Estimated by a model fitted to DFT

1. P-4m2 AlGaAs2(112) [zincblende (110)] on P-3m1 MgBr2(0001): ML-r2SCAN+rVV10 ideal work of separation 0.17 J/m2